Neural-network predictions for real and hypothetical materials (not first-principles results):

According to ML-r²SCAN+rVV10 with HSE06 band edges, a hexagonal Pt2B(0001)/rhombohedral Bi2GeTe4(0001) stack (remark: this method failed a lab check) has an electron barrier of -0.32 eV.